Machine-learning estimates, not calculations

zinc-blende GaAs, Ag_Ga-P_Ga complex by ML-HSE06 -> stabilization energy of the pair in Ag_Ga(-2) + P_Ga(+2) → Ag_Ga–P_Ga(0) 1.25 eV
h-BN (space group P63/mmc), single Cl atom replacing N paired with Sc substituting for B at nearest-neighbour distance by ML-predicted HSE06 -> energy released by the reaction Cl_N(+2) + Sc_B(0) → Cl_N–Sc_B(+2) 1.12 eV
cubic BAs (space group F-43m), B on the As site paired with substitutional Re on the B sublattice by ML-estimated HSE06 -> fixed-charge binding energy for B_As(-1) + Re_B(+1) → B_As–Re_B(0) 2.7 eV
rutile TiO2, fluorine replacing an oxygen atom beside carbon substituting for titanium by ML-estimated HSE06 -> Fermi-level-dependent binding energy at mid-gap 0.43 eV
SiGe, ordered as zinc blende (the real alloy is random), nearest-neighbour configuration of C on the Si sublattice and the Ga-on-Si substitution by ML-HSE06 -> binding energy (positive if they attract) (C_Si(0) + Ga_Si(-1) → C_Si–Ga_Si(-1)) 0.09 eV
wurtzite GaN (space group P63mc), complex of a C atom at an interstitial site and a Ga_i interstitial by ML-HSE06 -> neutral binding energy 2.78 eV
CuAu-type InGaAs2, extra, interstitial iron atom beside hafnium replacing an indium atom, an ordered alloy by estimated HSE06 -> fixed-charge binding energy (q = +1) 0.1 eV
bulk 2H-WS2, nearest-neighbor pair of a Mo atom occupying a W site and B in place of one W atom by surrogate HSE06 -> reaction energy gain for B_W(-3) + Mo_W(0) → B_W–Mo_W(-3) -0.18 eV